Estimated by a model fitted to DFT

At the estimated HSE06 level, interstitial Cu beside Ta substituting for Hf in monoclinic HfO2 (remark: shallow levels aren't counted) shows a transition level above valence band (-1/-2) of 5.43 eV.